According to ML-r2SCAN, the a-SiO2/a-HfO2 heterostructure with a ternary oxide interlayer of 75 cation% W and 25 cation% Ge (remark: a learned potential made the glass; this method failed a lab check; the HfO2 is largely crystalline) has a gate threshold voltage shift of -0.19 V.
According to ML-r2SCAN, the a-SiO2/a-HfO2 heterostructure with a ternary oxide interlayer of 75 cation% Zr and 25 cation% Ti (remark: a learned potential made the glass; this method failed a lab check; the HfO2 is largely crystalline) has a gate threshold voltage shift of -0.06 V.
According to ML-r2SCAN, amorphous SiO2/HfO2 with an oxide layer of 75% Lu and 25% Mo (remark: a learned potential made the glass; this method failed a lab check; the HfO2 is largely crystalline) has a gate threshold voltage shift of -0.15 V.
At the ML-r2SCAN level, amorphous SiO2/HfO2 with an oxide layer of 75% Gd and 25% V (remark: a learned potential made the glass; this method failed a lab check; the HfO2 is largely crystalline) shows a gate threshold voltage shift of -0.34 V.
According to ML-r2SCAN, amorphous SiO2/HfO2 with a dipole layer of Al oxide (10.9×10¹⁴ cations/cm²) (remark: a learned potential made the glass; this method failed a lab check; the HfO2 is largely crystalline) has a gate threshold voltage shift of 0.20 V.
According to ML-r2SCAN, the a-SiO2/a-HfO2 heterostructure with a ternary oxide interlayer of 50 cation% Ca and 50 cation% Ti (remark: a learned potential made the glass; this method failed a lab check; the HfO2 is largely crystalline) has a gate threshold voltage shift of -0.44 V.
At the ML-r2SCAN level, the a-SiO2/a-HfO2 heterostructure with a ternary oxide interlayer of 75 cation% Ti and 25 cation% Al (remark: a learned potential made the glass; this method failed a lab check; the HfO2 is largely crystalline) shows a gate threshold voltage shift of 0.01 V.
According to ML-r2SCAN, the a-SiO2/a-HfO2 heterostructure with a ternary oxide interlayer of 50 cation% Al and 50 cation% Mo (remark: a learned potential made the glass; this method failed a lab check; the HfO2 is largely crystalline) has a gate threshold voltage shift of 0.03 V.
According to ML-r2SCAN, amorphous SiO2/HfO2 with an oxide layer of 75% Sr and 25% Bi (remark: a learned potential made the glass; this method failed a lab check; the HfO2 is largely crystalline) has a gate threshold voltage shift of -1.14 V.
At the ML-r2SCAN level, amorphous SiO2/HfO2 with a dipole layer of Gd oxide (3.6×10¹⁴ cations/cm²) (remark: a learned potential made the glass; this method failed a lab check; the HfO2 is largely crystalline) shows a gate threshold voltage shift of -0.45 V.
According to ML-r2SCAN, the a-SiO2/a-HfO2 heterostructure with a ternary oxide interlayer of 75 cation% Sc and 25 cation% Sn (remark: a learned potential made the glass; this method failed a lab check; the HfO2 is largely crystalline) has a gate threshold voltage shift of -0.15 V.
At the ML-r2SCAN level, the a-SiO2/a-HfO2 heterostructure with a ternary oxide interlayer of 75 cation% Ba and 25 cation% Tc (remark: a learned potential made the glass; this method failed a lab check; the HfO2 is largely crystalline) shows a gate threshold voltage shift of -1.05 V.
According to ML-r2SCAN, amorphous SiO2/HfO2 with an oxide layer of 75% Ga and 25% Ra (remark: a learned potential made the glass; this method failed a lab check; the HfO2 is largely crystalline) has a gate threshold voltage shift of -0.37 V.
At the ML-r2SCAN level, the a-SiO2/a-HfO2 heterostructure with a ternary oxide interlayer of 75 cation% Dy and 25 cation% Cs (remark: a learned potential made the glass; this method failed a lab check; the HfO2 is largely crystalline) shows a gate threshold voltage shift of -0.74 V.
At the ML-r2SCAN level, amorphous SiO2/HfO2 with an oxide layer of 50% Lu and 50% V (remark: a learned potential made the glass; this method failed a lab check; the HfO2 is largely crystalline) shows a gate threshold voltage shift of -0.12 V.
According to ML-r2SCAN, the a-SiO2/a-HfO2 heterostructure with a ternary oxide interlayer of 50 cation% B and 50 cation% Ti (remark: a learned potential made the glass; this method failed a lab check; the HfO2 is largely crystalline) has a gate threshold voltage shift of -0.11 V.
According to ML-r2SCAN, the a-SiO2/a-HfO2 heterostructure with a ternary oxide interlayer of 75 cation% Te and 25 cation% Ho (remark: a learned potential made the glass; this method failed a lab check; the HfO2 is largely crystalline) has a gate threshold voltage shift of -0.69 V.
At the ML-r2SCAN level, the a-SiO2/a-HfO2 heterostructure with a ternary oxide interlayer of 75 cation% Sn and 25 cation% Ga (remark: a learned potential made the glass; this method failed a lab check; the HfO2 is largely crystalline) shows a gate threshold voltage shift of 0.02 V.
According to ML-r2SCAN, amorphous SiO2/HfO2 with an oxide layer of 50% La and 50% Th (remark: a learned potential made the glass; this method failed a lab check; the HfO2 is largely crystalline) has a gate threshold voltage shift of -0.51 V.
At the ML-r2SCAN level, the a-SiO2/a-HfO2 heterostructure with a ternary oxide interlayer of 75 cation% Y and 25 cation% Pm (remark: a learned potential made the glass; this method failed a lab check; the HfO2 is largely crystalline) shows a gate threshold voltage shift of -0.44 V.
At the ML-r2SCAN level, the a-SiO2/a-HfO2 heterostructure with a ternary oxide interlayer of 75 cation% Te and 25 cation% Dy (remark: a learned potential made the glass; this method failed a lab check; the HfO2 is largely crystalline) shows a gate threshold voltage shift of -0.69 V.
According to ML-r2SCAN, the a-SiO2/a-HfO2 heterostructure with a ternary oxide interlayer of 50 cation% Ho and 50 cation% V (remark: a learned potential made the glass; this method failed a lab check; the HfO2 is largely crystalline) has a gate threshold voltage shift of -0.20 V.
At the ML-r2SCAN level, the a-SiO2/a-HfO2 heterostructure with a ternary oxide interlayer of 75 cation% Tl and 25 cation% Sm (remark: a learned potential made the glass; this method failed a lab check; the HfO2 is largely crystalline) shows a gate threshold voltage shift of -1.02 V.
According to ML-r2SCAN, the a-SiO2/a-HfO2 heterostructure with a ternary oxide interlayer of 75 cation% Pr and 25 cation% Li (remark: a learned potential made the glass; this method failed a lab check; the HfO2 is largely crystalline) has a gate threshold voltage shift of -0.72 V.